These calculated values have been blurred a little, so none is exact

GaAs, complex formed by As on the Ga site and a missing Ga atom; approximate HSE06 (remark: As_Ga–v_Ga(+1) can rearrange into a lower defect; As_Ga–v_Ga can rearrange into a lower defect; v_Ga can rearrange into a lower defect); binding energy (Fermi energy at the valence band edge, positive if bound) 0.99 eV